Estimated by a model fitted to DFT

surrogate r²SCAN+rVV10 run on TaMoN(001) on top of Sc2Se3(001) (remark: this method failed a lab check: work of separation) finished: interfacial work of separation = 0.9 J/m2
surrogate r²SCAN+rVV10 run on AuSn(0001) on top of Ba4Sb2O(001) (remark: this method failed a lab check: work of separation) finished: interfacial work of separation = 1.5 J/m2
surrogate r²SCAN+rVV10 run on LaAlO3(10−10) (rhombohedral perovskite type)–Ag(001) interface (remark: this method failed a lab check: a work of adhesion's change between two substrates) finished: interfacial work of separation = 0.7 J/m2
surrogate r²SCAN+rVV10 run on δ-NbN(100) on top of Al(100) finished: interfacial work of separation = 1.6 J/m2
surrogate r²SCAN+rVV10 run on Pd7Se2(10-1) on top of MgS(100) (remark: this method failed a lab check: work of separation) finished: interfacial work of separation = 1 J/m2
surrogate r²SCAN+rVV10 run on LaRu2(111) on top of Ti5Al2C3(0001) finished: interfacial work of separation = 3 J/m2
surrogate r²SCAN+rVV10 run on I41/amd Sn(101) on Fm-3m Co(111) finished: interfacial work of separation = 2.8 J/m2
surrogate r²SCAN+rVV10 run on Cmc21 WP2(010) on R-3 Ba2BiSbO6(10-11) (remark: this method failed a lab check: work of separation) finished: interfacial work of separation = 0.5 J/m2
surrogate r²SCAN+rVV10 run on Zr5Te4(100) on top of PdSb2(110) finished: interfacial work of separation = 1.3 J/m2
surrogate r²SCAN+rVV10 run on Pd3B(010) on top of V(110) finished: interfacial work of separation = 4.4 J/m2
surrogate r²SCAN+rVV10 run on MgAu(110) on top of NdCd(111) finished: interfacial work of separation = 1.7 J/m2
surrogate r²SCAN+rVV10 run on Rh(111) on top of ZnPtF6(01-12) (remark: this method failed a lab check: work of separation) finished: interfacial work of separation = 0.9 J/m2
surrogate r²SCAN+rVV10 run on BaO(100) on top of AgLaOS(102) finished: interfacial work of separation = 1.2 J/m2
surrogate r²SCAN+rVV10 run on TaS3(10-2) on top of Mo3Ge(100) finished: interfacial work of separation = 2.3 J/m2
surrogate r²SCAN+rVV10 run on P63/mmc Tm(10-10) on Cmcm ZrSi2(010) finished: interfacial work of separation = 3.6 J/m2
surrogate r²SCAN+rVV10 run on Mo2C(101) (ζ-Fe2N type)–V(110) interface (remark: this method has passed no lab check, and failed one on pairs that react) finished: interfacial work of separation = 5.1 J/m2
surrogate r²SCAN+rVV10 run on TaB2(0001) on top of CuMnAs(001) finished: interfacial work of separation = 4.5 J/m2
surrogate r²SCAN+rVV10 run on BaPd(010) on top of Sn(110) finished: interfacial work of separation = 1.4 J/m2
surrogate r²SCAN+rVV10 run on TiO(001) on top of BP(110) (remark: this method failed a lab check: work of separation) finished: interfacial work of separation = 2.4 J/m2
surrogate r²SCAN+rVV10 run on LaRu2(110) on top of LaTaO4(100) (remark: this method failed a lab check: work of separation) finished: interfacial work of separation = 1.6 J/m2
surrogate r²SCAN+rVV10 run on YNi2(110) on top of TiSe(10-10) finished: interfacial work of separation = 2.2 J/m2
surrogate r²SCAN+rVV10 run on Pm-3m Ti3InN(100) on Fm-3m Li2S(111) (remark: this method failed a lab check: work of separation) finished: interfacial work of separation = 0.6 J/m2
surrogate r²SCAN+rVV10 run on P4/nmm SnO(001) on R3c LiTaO3(11-20) finished: interfacial work of separation = 0.5 J/m2
surrogate r²SCAN+rVV10 run on Cu2SnS3(010) on top of CsBr(110) finished: interfacial work of separation = 0.4 J/m2
surrogate r²SCAN+rVV10 run on CdAs2O6(10-10) on top of tetragonal ZrO2(001) finished: interfacial work of separation = 2.5 J/m2
surrogate r²SCAN+rVV10 run on P-6m2 NbN(10-10) on F-43m GaAs(110) (remark: this method failed a lab check: work of separation) finished: interfacial work of separation = 0.6 J/m2
surrogate r²SCAN+rVV10 run on Zr5Ge3(10-10) on top of PtSb(10-10) finished: interfacial work of separation = 2.9 J/m2
surrogate r²SCAN+rVV10 run on Im-3m W(110) on I41/a CaZnF4(001) (remark: this method failed a lab check: work of separation) finished: interfacial work of separation = 1.1 J/m2
surrogate r²SCAN+rVV10 run on FePd(001) on top of Sr2Nb2O7(010) (remark: this method failed a lab check: work of separation) finished: interfacial work of separation = 1.4 J/m2
surrogate r²SCAN+rVV10 run on Ac(110) on top of TiSi(001) finished: interfacial work of separation = 1.9 J/m2
surrogate r²SCAN+rVV10 run on LaMg3(100) on top of Cr5B3(001) finished: interfacial work of separation = 3 J/m2
surrogate r²SCAN+rVV10 run on Be(0001) on top of LaGaO3(100) (remark: this method failed a lab check: work of separation) finished: interfacial work of separation = 1.4 J/m2